Surrogate-model predictions

* Pnnm CrB4(101) on I-42m Cu2WS4(001): surrogate r²SCAN+rVV10 (remark: this method failed a lab check: work of separation) work per unit area to separate the interface into two free surfaces 1.08 J/m^2
* MoP(10-10) on top of NiF2(100): surrogate r²SCAN+rVV10 (remark: this method failed a lab check: work of separation) work per unit area to separate the interface into two free surfaces 0.62 J/m^2
* HfSiO4(101) on top of Ca3V2O8(11-2): surrogate r²SCAN+rVV10 work per unit area to separate the interface into two free surfaces 1.77 J/m^2
* Ti(10-10) on top of HfH2(101): surrogate r²SCAN+rVV10 work per unit area to separate the interface into two free surfaces 3.4 J/m^2
* hexagonal Co(0001) on top of HfH2(112): surrogate r²SCAN+rVV10 work per unit area to separate the interface into two free surfaces 3.21 J/m^2
* TiAl3(112) on top of Sr3BiN(110): surrogate r²SCAN+rVV10 (remark: this method failed a lab check: work of separation) work per unit area to separate the interface into two free surfaces 0.86 J/m^2
* cubic C(111) on top of SrNiF6(11-20): surrogate r²SCAN+rVV10 work per unit area to separate the interface into two free surfaces 1.78 J/m^2
* Ni(111) on top of Mo2N(101): surrogate r²SCAN+rVV10 work per unit area to separate the interface into two free surfaces 4.52 J/m^2